Learned estimates of DFT results for possibly hypothetical materials (not calculations):

1. MgBr2 (Fm-3m): ML-PBE0 ε∞ 3.23
2. bilayer TaOsS4: ML-r2SCAN+rVV10 (remark: this method failed a lab check) energy per unit area required to separate the layers 0.362 J m-2
3. VTi2Ag5(001) surface (I4/mmm): ML-r²SCAN E_surf 1.09 J m-2
4. F-43m TiCoSb(110) on Cmcm AgCuS(010): ML-r2SCAN+rVV10 with HSE06 band edges ΔEv (film relative to the substrate) -0.15 eV
5. YLa3Se6(001) surface (P21/m), from the bulk band edges: ML-HSE ionization energy 5.19 eV
6. bilayer of AuTcTe4: ML-r2SCAN+rVV10 (remark: this method failed a lab check) energy per unit area required to separate the layers 0.384 J m-2
7. Y5Ga4 (C2/m): ML-r²SCAN shear elastic modulus 39.9 GPa
8. amorphous ScPO4/4H-SiC heterojunction: ML-r2SCAN with hybrid band edges (remark: a learned potential made the glass; this method failed a lab check) ΔEc (insulator relative to the semiconductor) 2.59 eV